Surrogate-model predictions

{"compound": "Fm-3m Co2MnSi(110) on I4/mmm Bi2O2Se(112)", "method": "surrogate r²SCAN+rVV10", "remark": "this method failed a lab check: work of separation", "work of separation [J/m²]": 1.38}
{"compound": "cubic NaCl(110)/orthorhombic Bi2TeO6(010) stack", "method": "surrogate r²SCAN+rVV10", "work of separation [J/m²]": 0.69}
{"compound": "tetragonal FeNi(100)/tetragonal Pt2Si(100) stack", "method": "surrogate r²SCAN+rVV10", "work of separation [J/m²]": 3.49}
{"compound": "P213 RhSi(100) on F-43m BP(110)", "method": "surrogate r²SCAN+rVV10", "remark": "this method failed a lab check: work of separation", "work of separation [J/m²]": 2.04}
{"compound": "cubic LaSn3(111)/orthorhombic HfSi(001) stack", "method": "surrogate r²SCAN+rVV10", "work of separation [J/m²]": 1.82}
{"compound": "TiSi2(111) (Fddd)/tetragonal Ca4Bi2O(001) stack", "method": "surrogate r²SCAN+rVV10", "remark": "this method failed a lab check: work of separation", "work of separation [J/m²]": 1.04}
{"compound": "tetragonal Gd2BiO2(103)/cubic VH2(111) stack", "method": "surrogate r²SCAN+rVV10", "work of separation [J/m²]": 1.13}
{"compound": "cubic Ag(111)/orthorhombic MgTe2O5(010) stack", "method": "surrogate r²SCAN+rVV10", "remark": "this method failed a lab check: work of separation", "work of separation [J/m²]": 0.7}
{"compound": "P21/c LaTaO4(100) on I4/mmm Sr2TiO4(001)", "method": "surrogate r²SCAN+rVV10", "work of separation [J/m²]": 1.4}
{"compound": "hexagonal Co(0001)/orthorhombic Ca3VN3(001) stack", "method": "surrogate r²SCAN+rVV10", "remark": "this method failed a lab check: work of separation", "work of separation [J/m²]": 1.92}
{"compound": "cubic ScAl3(111)/tetragonal Nb3Si2(100) stack", "method": "surrogate r²SCAN+rVV10", "work of separation [J/m²]": 3.08}
{"compound": "hexagonal Zr(10-10)/tetragonal HfO2(101) stack", "method": "surrogate r²SCAN+rVV10", "remark": "this method failed a lab check: work of separation", "work of separation [J/m²]": 1.99}
{"compound": "Au(111) in contact with Fe2P-structured Pd2Si(11−21)", "method": "surrogate r²SCAN+rVV10", "remark": "this method has passed no lab check, and failed one on pairs that react", "work of separation [J/m²]": 2.26}
{"compound": "tetragonal ZnAl2Se4(100)/monoclinic HfSe3(001) stack", "method": "surrogate r²SCAN+rVV10", "work of separation [J/m²]": 0.17}
{"compound": "Cmcm VB(010) on P6222 CrSi2(10-10)", "method": "surrogate r²SCAN+rVV10", "remark": "this method failed a lab check: work of separation", "work of separation [J/m²]": 4.82}
{"compound": "trigonal PdTe2(0001)/W(110) (Im-3m) stack", "method": "surrogate r²SCAN+rVV10", "work of separation [J/m²]": 2.47}
{"compound": "cubic Pd3Sn(111)/rhombohedral MgPSe3(0001) stack", "method": "surrogate r²SCAN+rVV10", "remark": "this method failed a lab check: work of separation", "work of separation [J/m²]": 0.63}
{"compound": "Fm-3m Au(100) on R-3m Bi2GeTe4(0001)", "method": "surrogate r²SCAN+rVV10", "remark": "this method failed a lab check: work of separation", "work of separation [J/m²]": 0.92}
{"compound": "cubic SrTl(110)/trigonal Sc2C(10-10) stack", "method": "surrogate r²SCAN+rVV10", "work of separation [J/m²]": 1.6}
{"compound": "cubic VN(100)/tetragonal Ti4O5(100) stack", "method": "surrogate r²SCAN+rVV10", "work of separation [J/m²]": 2.23}
{"compound": "Fd-3m LaNi2(111) on F-43m ZnTe(111)A", "method": "surrogate r²SCAN+rVV10", "remark": "this method failed a lab check: work of separation", "work of separation [J/m²]": 1.67}
{"compound": "P42/mnm V8N(100) on P21/c As2Se3(010)", "method": "surrogate r²SCAN+rVV10", "remark": "this method failed a lab check: work of separation", "work of separation [J/m²]": 3.13}
{"compound": "Cu3Au(111) in contact with rutile-structured MgF2(100)", "method": "surrogate r²SCAN+rVV10", "remark": "this method failed a lab check: a work of adhesion's change between two substrates", "work of separation [J/m²]": 0.42}
{"compound": "hexagonal Er(10-10)/hexagonal Cd(10-11) stack", "method": "surrogate r²SCAN+rVV10", "work of separation [J/m²]": 2.31}
{"compound": "Cmce CoGe2(201) on Pm-3m MgAu(110)", "method": "surrogate r²SCAN+rVV10", "work of separation [J/m²]": 1.85}
{"compound": "Immm Nb3B4(101) on Fm-3m VN(100)", "method": "surrogate r²SCAN+rVV10", "work of separation [J/m²]": 2.67}
{"compound": "Cmcm InPO4(011) on P4/nmm SnO(001)", "method": "surrogate r²SCAN+rVV10", "work of separation [J/m²]": 0.73}
{"compound": "hexagonal ZrTe(10-10)/orthorhombic Bi2Al4O9(001) stack", "method": "surrogate r²SCAN+rVV10", "remark": "this method failed a lab check: work of separation", "work of separation [J/m²]": 0.27}
{"compound": "Fm-3m ThN(111) on P6/mmm SrAg5(0001)", "method": "surrogate r²SCAN+rVV10", "work of separation [J/m²]": 2.47}
{"compound": "cubic VIr3(110)/orthorhombic Ca2GeO4(010) stack", "method": "surrogate r²SCAN+rVV10", "remark": "this method failed a lab check: work of separation", "work of separation [J/m²]": 1.73}
{"compound": "cubic V3Si(111)/hexagonal C(0001) stack", "method": "surrogate r²SCAN+rVV10", "work of separation [J/m²]": 1.41}
{"compound": "cubic LaSe(100)/rhombohedral Ga2O3(10-11) stack", "method": "surrogate r²SCAN+rVV10", "remark": "this method failed a lab check: work of separation", "work of separation [J/m²]": 2.18}